Q: What does ML-r2SCAN+U give for monoclinic FeCuCaF7 [Cc] (temp. 300 K)?
A: The lattice thermal conductivity along the c axis is 1.39 W/(m·K).

Task: estimate the ML-r2SCAN+U result for SrCuFeF7 [Cc] (at 300 K).
Answer: lattice thermal conductivity along the c axis 1.09 W/(m·K)

Q: What does ML-DFT (r2SCAN) give for tetragonal CoAsO4 [I4_1/amd] (temp. 300 K)?
A: The lattice thermal conductivity along the c axis is 13.1 W/(m·K).

Task: estimate the ML-DFT (r2SCAN) result for triclinic Al3Ti2Na3K4F24 [P-1] (temp. 300 K).
Answer: lattice thermal conductivity along the c axis 0.77 W/(m·K)

Q: What does ML-DFT (r2SCAN) give for tetragonal RuBaO4 [I4_1/amd] (temp. 300 K)?
A: The lattice thermal conductivity along the c axis is 2.81 W/(m·K).

Task: estimate the ML-DFT (r2SCAN) result for monoclinic B7C2N7 [Cm] (temp. 300 K).
Answer: lattice thermal conductivity along the c axis 68 W/(m·K)

Q: What does ML-DFT (r2SCAN) give for monoclinic ThAg2O3 [P2_1/c] (temp. 300 K)?
A: The lattice thermal conductivity along the c axis is 1.40 W/(m·K).

Q: What does ML-r2SCAN+rVV10 give for CsK7Y8Si8Se32 [P21] (at 300 K)?
A: The lattice thermal conductivity along the c axis is 0.45 W/(m·K).

Task: estimate the ML-DFT (r2SCAN) result for CdTa2O6 [P-31m] (at 300 K).
Answer: lattice thermal conductivity along the c axis 3.31 W/(m·K)

Task: estimate the ML-DFT (r2SCAN) result for Bi2SO5 [P2/c] (at 300 K).
Answer: lattice thermal conductivity along the c axis 1.16 W/(m·K)

Task: estimate the ML-r2SCAN+U result for Ba2PbP3O7 [Pmmm] (at 300 K).
Answer: lattice thermal conductivity along the c axis 1.34 W/(m·K)

Task: estimate the ML-DFT (r2SCAN) result for Mg2PSe [Cm] (at 300 K).
Answer: lattice thermal conductivity along the c axis 3.06 W/(m·K)

Q: What does ML-r2SCAN+U give for monoclinic WTlO3 [P2_1/c] (temp. 300 K)?
A: The lattice thermal conductivity along the c axis is 1.30 W/(m·K).

Task: estimate the ML-DFT (r2SCAN) result for orthorhombic LiGd2InS4 [Cmcm] (temp. 300 K).
Answer: lattice thermal conductivity along the c axis 0.96 W/(m·K)

Task: estimate the ML-r2SCAN+rVV10 result for Tl9BiTe6 [I4/m] (at 300 K).
Answer: lattice thermal conductivity along the c axis 0.52 W/(m·K)

Task: estimate the ML-DFT (r2SCAN) result for rhombohedral Ru3Ti2Sb2 [R3m] (temp. 300 K).
Answer: lattice thermal conductivity along the c axis 11.3 W/(m·K)

Q: What does ML-r2SCAN+rVV10 give for tetragonal PuCe3Rb4Se8 [P4bm] (temp. 300 K)?
A: The lattice thermal conductivity along the c axis is 1.20 W/(m·K).

Task: estimate the ML-DFT (r2SCAN) result for rhombohedral yttrium oxide fluoride (YOF) [R-3m] (temp. 300 K).
Answer: lattice thermal conductivity along the c axis 5.6 W/(m·K)

Q: What does ML-DFT (r2SCAN) give for tetragonal PbAgF6 [P-4m2] (temp. 300 K)?
A: The lattice thermal conductivity along the c axis is 1.77 W/(m·K).

Task: estimate the ML-r2SCAN+U result for trigonal RhWBaO6 [P312] (temp. 300 K).
Answer: lattice thermal conductivity along the c axis 1.87 W/(m·K)

Task: estimate the ML-r2SCAN+rVV10 result for rhombohedral AgCuTl2La4Te4Se4 [R3m] (temp. 300 K).
Answer: lattice thermal conductivity along the c axis 0.38 W/(m·K)

Q: What does ML-r2SCAN+rVV10 give for trigonal Sr3SeO2 [P-3m1] (temp. 300 K)?
A: The lattice thermal conductivity along the c axis is 4.5 W/(m·K).

Q: What does ML-r2SCAN+rVV10 give for monoclinic YGdCs8I3Br11 [C2] (temp. 300 K)?
A: The lattice thermal conductivity along the c axis is 0.310 W/(m·K).

Task: estimate the ML-DFT (r2SCAN) result for orthorhombic CdBaO2 [Pnma] (temp. 300 K).
Answer: lattice thermal conductivity along the c axis 3.23 W/(m·K)

Task: estimate the ML-r2SCAN+rVV10 result for monoclinic GaMgAgTe3 [Cm] (temp. 300 K).
Answer: lattice thermal conductivity along the c axis 1.86 W/(m·K)

Task: estimate the ML-r2SCAN+rVV10 result for hexagonal GaMgLa3Se7 [P6_3] (temp. 300 K).
Answer: lattice thermal conductivity along the c axis 1.80 W/(m·K)

Task: estimate the ML-DFT (r2SCAN) result for rhombohedral In7Tl6KS14 [R-3] (temp. 300 K).
Answer: lattice thermal conductivity along the c axis 0.58 W/(m·K)

Q: What does ML-r2SCAN+U give for orthorhombic TiCrNaO4 [Imma] (temp. 300 K)?
A: The lattice thermal conductivity along the c axis is 7.3 W/(m·K).

Q: What does ML-DFT (r2SCAN) give for Ta2Pt3Se8 [Pbam] (at 300 K)?
A: The lattice thermal conductivity along the c axis is 13.2 W/(m·K).

Task: estimate the ML-DFT (r2SCAN) result for monoclinic Al2La4O9 [P2_1/c] (temp. 300 K).
Answer: lattice thermal conductivity along the c axis 2.04 W/(m·K)

Task: estimate the ML-r2SCAN+rVV10 result for rhombohedral Ga6Li2NaCs3I24 [R-3] (temp. 300 K).
Answer: lattice thermal conductivity along the c axis 0.310 W/(m·K)

Q: What does ML-r2SCAN+U give for monoclinic CoBa2Ge2P4O15 [Cc] (temp. 300 K)?
A: The lattice thermal conductivity along the c axis is 1.19 W/(m·K).